Learned estimates of DFT results for known or invented materials (not simulated directly)

[ML-DFT (r2SCAN)] MnRh4Ga5 (P4/mmm): energy of formation = -0.61 eV/atom
[ML-r2SCAN, quasi-harmonic to first order] Pd6Pt4C5 (P63/mmc): mean linear thermal expansion at 300 K by r2SCAN = 8.7 10⁻⁶/K